Estimated by a model fitted to DFT

According to ML-estimated r2SCAN+rVV10, the ZnTiO₃ (101̄4) (ilmenite structure)/Ir (001) interface (remark: this method failed a lab check: a work of adhesion's change between two substrates) has an ideal work of separation of 1.54 J/m^2.
According to ML-estimated r2SCAN+rVV10, P6₃/mmc TaS₂ (0001) on top of R3̄m As (0001) has an ideal work of separation of 0.39 J/m^2.
According to ML-estimated r2SCAN+rVV10, Pm3̄m BaMoO₃ (100) on top of Pnma CoB (210) has an ideal work of separation of 2.31 J/m^2.
At the ML-estimated r2SCAN+rVV10 level, Fm3̄m Ag (100) on top of Pnma Ni₂Si (101) shows an ideal work of separation of 2.52 J/m^2.